Machine-learning estimates, not calculations

| Compound | Space group | Case | Method | Remark | Result |
|---|---|---|---|---|---|
| zinc-blende BAs | #216 | Ru diffusing interstitially, q=+1 | surrogate r2SCAN | - | migration barrier 1.88 eV |
| α-Al2O3 | R-3c | Cu on Al's site next to Sn on Al's site | ML-HSE06 | shallow levels aren't counted | transition level above valence band (+1/0) 1.08 eV |
| wurtzite ZnO | P63mc | K on Zn's site next to interstitial F | surrogate HSE06 | - | binding energy (positive if they attract) (Fermi level at the conduction band's bottom) 0.17 eV |
| zinc-blende GaSb | - | K–Mn complex (Kᵢ–Mnᵢ) | ML-estimated HSE06 | shallow levels aren't counted | transition level above valence band (+1/0) 0.72 eV |
| low quartz (SiO₂) | - | vacancy–Cu complex (V(Si)–Cuᵢ) | estimated HSE06 | - | binding energy (positive if they attract) (v_Si(-4) + Cu_i(+1) → v_Si–Cu_i(-3)) 5.4 eV |
| zinc-blende SiGe | F-43m | vacancy of Ge next to interstitial Li, an ordered alloy | surrogate HSE06 | - | binding energy (positive if they attract) (v_Ge(0) + Li_i(+1) → v_Ge–Li_i(+1)) 0.61 eV |
| diamond-cubic Ge | Fd-3m | Bi on Ge's site next to interstitial O | ML-estimated HSE06 | - | binding energy (positive if they attract) (between neutral defects) 0.01 eV |
| rutile SnO₂ | #136 | Nb–Be complex (Nb(Sn)–Beᵢ) | ML-predicted HSE06 | shallow levels aren't counted | transition level above valence band (+3/+1) 2.74 eV |
| zircon-type ZrSiO₄ | - | Ge–Hf complex (Ge(Si)–Hf(Si)) | ML-predicted HSE06 | - | binding energy (positive if they attract) (Fermi level at mid-gap) 0.01 eV |
| 2H-MoS₂ | #194 | Ge–Ti complex (Ge(Mo)–Ti(Mo)) | ML-HSE06 | shallow levels aren't counted | transition level above valence band (-2/-3) 1.22 eV |
| rock-salt MgO | #225 | Mn diffusing interstitially, q=+1 | ML-r2SCAN | - | migration barrier 0.46 eV |
| zinc-blende ZnSe | #216 | Be–vacancy complex (Be(Zn)–V(Zn)) | ML-HSE06 | - | binding energy (positive if they attract) (Fermi level at the conduction band's bottom) 0.06 eV |